Approximate values: calculated results with some random noise added.

For the ΔE_seg (Si₀.₇₅Ge₀.₂₅ bulk → interface) for C substituting for Ge or Si at the Si/Si₀.₇₅Ge₀.₂₅(001) interface (1.66×10¹⁴ per cm²) (remark: the alloy is an ordered stand-in), the approximate r2SCAN value is -0.05 eV.
In the approximate r2SCAN+rVV10 with HSE06 band edges description of arsenene on SnSe (remark: this method failed a lab check: barrier for holes), the valence band offset of the bottom layer with respect to the top layer is about 0.7 eV.
With approximate PBE0, the (2+/1+) thermodynamic transition level above the valence band edge for a vacant In site neighboring a Ga substitutional on In in bixbyite indium sesquioxide (remark: Ga_In–v_In(+2) can rearrange into a lower defect; the host may rearrange around Ga_In–v_In(+2); the host may rearrange around Ga_In–v_In(+1)) is 0.93 eV.
Question: For NiGe on InAlAs2(001) (remark: this method failed a lab check: a barrier's change between two contacts on one III–V crystal; this method failed a lab check: a barrier's change between two nitrides or other such compounds on Si or Ge), what is the barrier height ΦBp in approximate r2SCAN with HSE06 band edges? Answer: 0.92 eV.
This section concerns N on O's site next to Sn on Ga's site in InGaZnO4 (P2/m, an ordered alloy) (remark: the host may rearrange around N_O–Sn_Ga(+3)), whose (3+/1+) thermodynamic transition level above the valence band edge in approximate PBE0 is 1.0 eV.
Approximate r2SCAN | a vacant Y site in cubic yttrium(III) oxide (Ia3̄) (remark: the host may rearrange around v_Y(+2); the host may rearrange around v_Y(+1); a lower state of v_Y(+2) may be missing) | (2+/1+) thermodynamic transition level above the valence band edge | -0.76 eV
Property: metastable (1+/0) thermodynamic transition level above the valence band edge; system: H at an interstitial site neighboring H at an interstitial site in aluminum nitride; approximate r2SCAN value: about 0.5 eV.
[approximate HSE06] The binding energy (neutral pair from neutral constituents, energy released on pairing) for a N substitutional on O neighboring a N substitutional on O in monoclinic HZO (Pc, an ordered alloy) is about 1.7 eV.
Entry for B in Ag at 900 K: approximate r2SCAN free energy of grain boundary segregation = -0.12 eV.
If you need the barrier height ΦBn for the InP(110)/ErSi interface (remark: this method failed a lab check: a barrier's change between two contacts on one III–V crystal; this method failed a lab check: a barrier's change between two nitrides or other such compounds on Si or Ge; 4f levels left out), approximate r2SCAN with HSE06 band edges gives about 0.4 eV.
According to approximate HSE06, the binding energy (neutral pair from neutral constituents, energy released on pairing) for a F substitutional on O neighboring a F substitutional on O in monoclinic IGZO (P2/m, an ordered alloy) equals about 0.04 eV.
The approximate r2SCAN data give the metastable (0/1-) thermodynamic transition level above the valence band edge for Si on Y's site next to interstitial H in cubic Y2O3 (Ia-3) as about 4.45 eV.
System: a C substitutional on N neighboring a B substitutional on Al in aluminum nitride; functional: approximate r2SCAN; (0/1-) thermodynamic transition level above the valence band edge: about 0.91 eV.
System: a W substitutional on In neighboring a Mg substitutional on Zn in monoclinic IGZO (P2/m, an ordered alloy); functional: approximate HSE06; binding energy (neutral pair from neutral constituents, energy released on pairing): -0.05 eV.
